Surrogate-model predictions:

With ML-r2SCAN meta-GGA, we obtain for Sr6Y2Sc4TiFe2 (space group Cmcm) a C11 of 46 GPa.

With ML-r2SCAN meta-GGA, we obtain for Pt<sub>3</sub>Mo<sub>2</sub>Ti<sub>4</sub>C<sub>3</sub> (space group Pm, No. 6) a resistivity–mean free path product along the worst axis of 33.9 ×10⁻¹⁶ Ω m².

Calculations on amorphous As79Hf13W8 oxide with ML-r2SCAN with HSE06's shift (remark: a learned potential made the glass; this method failed a lab check) yield a n at 633 nm of 1.815.

Calculations on Ti<sub>2</sub>Ca<sub>5</sub>N<sub>6</sub> (space group C2/c, No. 15) with ML-r2SCAN meta-GGA yield a net magnetic moment μ of 0.000 μ_B/atom.

Calculations on Mo<sub>5</sub>WY<sub>36</sub>O<sub>72</sub> (space group P-1, No. 2) with ML-r2SCAN meta-GGA yield a shear-wave speed c<sub>s</sub> of 3.62 km/s.

With ML-r2SCAN meta-GGA, we obtain for MoMnC<sub>2</sub> (space group R-3m, No. 166) a Fermi-surface rms average of v<sub>F</sub> of 4.40 ×10⁵ m/s.

With ML-r2SCAN meta-GGA, we obtain for Nd2ScAs2 (space group P4/mbm) a ρ<sub>0</sub> × λ of 26.3 ×10⁻¹⁶ Ω m².

With ML-r2SCAN meta-GGA, we obtain for Cu<sub>3</sub>RhSr<sub>2</sub>B<sub>4</sub> (space group P-4m2, No. 115) a ⟨ε<sub>2</sub>^inter⟩ (800–2500 nm) of 28.8.